# Surrogate-model predictions for materials that may not exist (not first-principles results)

Calculations on Sr2Si14AgAu49 (I4/mmm) with ML-r2SCAN meta-GGA yield a cohesive energy of 3.69 eV per atom.
With ML-r2SCAN meta-GGA, we obtain for TiVN3 (P2/m) a cohesive energy of 5.93 eV per atom.